Estimated by a model fitted to DFT

| Crystal | Method | Remark | Result |
|---|---|---|---|
| film of ZrRu(100) on PaIr3(100) | ML-predicted r²SCAN+rVV10 | - | interface separation energy 5.67 J m-2 |
| film of HfSiS(001) on In2O3(100) | ML-predicted r²SCAN+rVV10 | this method failed a lab check: work of separation | interface separation energy 1.24 J m-2 |
| film of YGe3(010) on Bi2GeO5(100) | ML-predicted r²SCAN+rVV10 | this method failed a lab check: work of separation | interface separation energy 3.16 J m-2 |
| film of VH2(111) on Al4C3(0001) | ML-predicted r²SCAN+rVV10 | this method failed a lab check: work of separation | interface separation energy 0.91 J m-2 |
| film of cubic ZrO2(111) on CdTe(111)B | ML-predicted r²SCAN+rVV10 | - | interface separation energy 0.32 J m-2 |
| P63/mcm Sc5Si3(10-10) on P4132 Ta3Al2C(110) | ML-predicted r²SCAN+rVV10 | - | interface separation energy 3.1 J m-2 |
| film of BaSnF6(10-10) on MgS(100) | ML-predicted r²SCAN+rVV10 | - | interface separation energy 0.68 J m-2 |
| film of YGa2(0001) on ZnSe(111)A | ML-predicted r²SCAN+rVV10 | this method failed a lab check: work of separation | interface separation energy 2.01 J m-2 |
| MoN(10−10) (δ-MoN type)–Mg(0001) interface | ML-predicted r²SCAN+rVV10 | this method has passed no lab check, and failed one on pairs that react | work of interfacial separation per unit area 1.98 J m-2 |
| film of BaPd(010) on InSb(110) | ML-predicted r²SCAN+rVV10 | this method failed a lab check: work of separation | interface separation energy 1.12 J m-2 |
| film of ZnSb2O6(101) on ZnPtF6(01-12) | ML-predicted r²SCAN+rVV10 | - | interface separation energy 1.01 J m-2 |
| film of Tc(0001) on CaMoO4(112) | ML-predicted r²SCAN+rVV10 | this method failed a lab check: work of separation | interface separation energy 1.28 J m-2 |
| Pm-3m SrZrO3(100) on R-3m KDyS2(10-14) | ML-predicted r²SCAN+rVV10 | - | interface separation energy 1.53 J m-2 |
| film of ZnSiO3(100) on rhombohedral InSe(0001) | ML-predicted r²SCAN+rVV10 | - | interface separation energy 0.41 J m-2 |
| film of MoC(11-20) on Al(111) | ML-predicted r²SCAN+rVV10 | - | interface separation energy 3.85 J m-2 |
| P63/mmc Mg(0001) on Pm-3m CsCl(100) | ML-predicted r²SCAN+rVV10 | this method failed a lab check: work of separation | interface separation energy 0.26 J m-2 |
| Pm-3m LuMg(100) on Pm-3m SmRh(100) | ML-predicted r²SCAN+rVV10 | - | interface separation energy 3.93 J m-2 |
| Im-3m K(110) on F-43m TiCoSb(110) | ML-predicted r²SCAN+rVV10 | this method failed a lab check: work of separation | interface separation energy 1.07 J m-2 |
| film of ZrTe3(001) on SrMg(100) | ML-predicted r²SCAN+rVV10 | - | interface separation energy 1.55 J m-2 |
| film of TaC(100) on Bi2Te3(0001) | ML-predicted r²SCAN+rVV10 | this method failed a lab check: work of separation | interface separation energy 0.65 J m-2 |
| Fm-3m LaSb(100) on I-42m NiSi3P4(100) | ML-predicted r²SCAN+rVV10 | this method failed a lab check: work of separation | interface separation energy 0.99 J m-2 |
| film of TiRu(110) on cubic CuI(110) | ML-predicted r²SCAN+rVV10 | this method failed a lab check: work of separation | interface separation energy 1.62 J m-2 |
| film of V(110) on ZrCl2(0001) | ML-predicted r²SCAN+rVV10 | this method failed a lab check: work of separation | interface separation energy 0.33 J m-2 |
| film of Ta2B(001) on AgLaOS(102) | ML-predicted r²SCAN+rVV10 | this method failed a lab check: work of separation | interface separation energy 2.28 J m-2 |